Estimated by a model fitted to DFT

According to ML-predicted HSE06, the titanium-fluorine pair (Ti(Ga)–F(i)) in β-Ga2O3 (space group C2/m, No. 12) (remark: shallow levels aren't counted) has a (-/0) level relative to the valence band maximum of 4.05 eV.